Estimated by a model fitted to DFT

Within ML-predicted r2SCAN+rVV10, Pbcn Mo2C(010) on P42/mnm MgF2(100) (remark: this method failed a lab check: work of separation) is found to have a work of interfacial separation of 1.13 J/m^2.

Within ML-predicted r2SCAN+rVV10, hexagonal AlN(112̄0)/cubic HfO₂(110) is found to have a work of interfacial separation of 2 J/m^2.

Within ML-predicted r2SCAN+rVV10, orthorhombic CoB(001)/hexagonal Ho(0001) is found to have a work of interfacial separation of 4.1 J/m^2.

Within ML-predicted r2SCAN+rVV10, tetragonal Zr₅Te₄(110)/cubic Co₂MnAl(100) is found to have a work of interfacial separation of 1.97 J/m^2.

rhombohedral NaNO₃(0001)/rhombohedral ZnPdF₆(0001) was studied in ML-predicted r2SCAN+rVV10, where its work of interfacial separation equals 0.54 J/m^2.

cubic YB₆(111)/rhombohedral Ni₃S₂(011̄2) was studied in ML-predicted r2SCAN+rVV10, where its work of interfacial separation equals 2.15 J/m^2.

Pm-3m Pd3Sn(111) on Pmmn TaNi3(001) was studied in ML-predicted r2SCAN+rVV10, where its work of interfacial separation equals 3.61 J/m^2.

Within ML-predicted r2SCAN+rVV10, Fm-3m YB12(100) on I4/mmm In(110) is found to have a work of interfacial separation of 1.97 J/m^2.